ML-r²SCAN predicts that Ga in hcp Co at 500 K has a grain boundary segregation free energy of -0.2 eV.